# A fitted model's guesses for materials that may not exist (not calculations)

compound; symmetry; system; functional; remark; result
Ta₂Ni/ZnO (0001); -; -; ML-r²SCAN with HSE06 band edges; this method failed a lab check; electron barrier -0.76 eV
Ru(0001) on Nb2C(01−12) (anti-CdI2 structure); -; -; ML-r²SCAN+rVV10; this method failed a lab check; work of separation 4.25 J/m²
Pnma PtGe (001) on a Fm3̄m SrS (100) substrate; -; -; ML-r²SCAN+rVV10 with HSE06 band edges; this method failed a lab check; electron barrier 1.26 eV
amorphous Si26C45H29 at 2.415 g/cm³; -; -; ML-r²SCAN+rVV10; a learned potential made the glass; formation energy 0.14 eV/atom
K₃CuHg₂As₃; Cc; -; ML-r2SCAN; -; bulk modulus 30.6 GPa
face-centered cubic gold; -; Ir as a dilute alloying solute; ML-r2SCAN; -; heat of solution from its element 1.30 eV
a-As₃₉Sb₁₀S₃₀Ge₂₁; -; -; ML-r²SCAN+D3; a learned potential made the glass; formation energy -0.03 eV/atom
Al₃In₃Ag₂Te₄As₄(116) slab; P4̄m2; from the bulk band edges; ML-HSE06; -; ionization energy 5.20 eV
SiCo homobilayer; -; -; ML-r²SCAN+rVV10; this method failed a lab check; work of separation 0.486 J/m²
MnSnPdSe₄; C2/m; -; ML-r2SCAN; -; plasma frequency 2.50 eV
BaAl12Si3Ni12Ge2; P-62m; (0001) surface; ML-RPBE; -; adsorption energy of N by RPBE 0.41 eV
Zr (zirconium); P6₃/mmc; Re as a dilute alloying solute; ML-r2SCAN; -; heat of solution from its element 0.96 eV
BiSe2; C2/m; I on Se's site; ML-HSE06; further charges may be stable; transition level above valence band (+1/0) 1.07 eV
Ga8Cu3Pd4Pt; I-4m2; -; ML-PBEsol; -; shear modulus 37.0 GPa
La2W2O9; P21/c; -; ML-r²SCAN+U; without LO-TO splitting; top optical phonon 903 cm-1
YZrNi₈B₂(213̄1) slab; P6/mmm; -; ML-RPBE; -; adsorption energy of N by RPBE -0.78 eV
LaGaV₂O₈(011̄1) slab; P3̄m1; from the bulk band edges; ML-r2SCAN; -; ionization energy 7.82 eV
Cs₈AuGa₆In₅; R3̄; -; ML-r²SCAN+rVV10; -; energy of formation -0.27 eV/atom
Pd; Fm-3m; dilute Ge solute; ML-r2SCAN; -; heat of solution from its element -1.45 eV
a-Ta₀.₈Be₀.₂O₂.₅ gate dielectric on GaN; -; -; ML-r²SCAN with hybrid band edges; "a learned potential made the glass; this method failed a lab check"; electron barrier 1.34 eV
GaAs₀.₆₂₅P₀.₃₇₅/AlP heterojunction on ZnSe(110); -; -; ML-HSE06+SOC; this method failed a lab check; electron barrier from the first layer into the second -0.33 eV
a-Ga₁₀Ge₇S₈₃; -; -; ML-r²SCAN+D3; a learned potential made the glass; formation energy -0.14 eV/atom
Ti₁₂In₁₀CoIr; Cmmm; -; ML-r2SCAN; -; energy of formation -0.33 eV/atom
SrHf₂Ta₄N₁₀; Amm2; -; ML-HSE06; -; static permittivity 40.3
BaZr₂O₅; Cmce; Zr-site vacancy (V(Zr)); ML-r²SCAN with HSE06 band edges; further charges may be stable; transition level above valence band (0/-1) 1.51 eV
Re3Mn on amorphous HfO2; -; -; ML-r2SCAN; "a learned potential made the glass; this method failed a lab check"; effective work function 4.05 eV
LiInMo₂O₈ (lithium indium molybdate); C2/c; -; ML-r2SCAN; -; static permittivity 15.9
Nb₂Fe(110) slab; I4/mmm; -; ML-PBEsol; -; work function 4.31 eV
ordered Fe₃Si₀.₅Ge₀.₅(101̄2) slab; P6̄m2; -; ML-r2SCAN; -; adsorption energy of H2O by r2SCAN -0.64 eV
BaIn₂MgO₅; R3m; -; ML-r²SCAN+rVV10; -; bulk modulus 133 GPa
TiIn₂CuTe₆O₁₈; P2₁/m; -; ML-r²SCAN+rVV10; without LO-TO splitting; top optical phonon 835 cm-1
C₈H₁₁NO₇; P1̄; -; ML-r²SCAN+rVV10; -; hole mass 8.5 m_e